# ML estimates for known or invented materials

monoclinic YScO$_{2}$(O$_{2}$) (Cm); ML-r²SCAN+rVV10; hole density of states mass: 4.6 m_e
Sb(0001) bonded to RuO$_{2}$(101); ML-r²SCAN+rVV10 (remark: this method failed a lab check); contact angle: 6 degrees
tetragonal La$_{2}$Na$_{4}$AuSn$_{3}$ (P-4m2); ML-r²SCAN; formation energy with spin-orbit coupling: -0.50 eV/atom
tetragonal MnCu$_{9}$Mg$_{2}$ (P4/mmm); ML-r²SCAN; elastic constant (C66): 77.6 GPa
triclinic Ta$_{2}$Sb$_{2}$H$_{11}$C$_{9}$SO (P-1); ML-r²SCAN + SOC; conduction spin splitting coefficient α: 0.0000 eV Å
MoMn8Ru3 (P3m1); ML-r²SCAN; Young's modulus: 220 GPa
tetragonal Gd$_{3}$Sn$_{2}$Mg$_{3}$ (P4$_{2}$nm); ML-r²SCAN; cohesive energy: 3.46 eV/atom
monoclinic Ca$_{9}$Mg$_{2}$Ti$_{4}$O$_{18}$ (C2/m); ML-r²SCAN; electron polaron mass: 3.81 m_e
monoclinic CoNbO$_{4}$ (C2/m); ML-r²SCAN+U; birefringence: 0.177
rhombohedral Mg$_{3}$CrO$_{6}$ (R-3), at 300 K; ML-r²SCAN+U; median free path (heat carriers): 15.4 nm
triclinic Sn$_{3}$Pb$_{3}$S$_{2}$O$_{4}$ (P-1); ML-HSE06; reflectance below the gap: 0.219
MgHg2Se3 (Imm2); ML-HSE06; estimated least direct gap with spin-orbit coupling: 0.86 eV